Estimates, from a fitted model

Does anyone have the ML-estimated bulk modulus of Ir₂Gd₂Se₇ handy?
It's 90 GPa. Does anyone have the ML-estimated bulk modulus of NiCe₃ handy?
It's 30.1 GPa. Does anyone have the ML-estimated bulk modulus of SnNaS handy?
It's 28.3 GPa. Does anyone have the ML-estimated bulk modulus of Ti5SiB2 handy?
It's 163 GPa.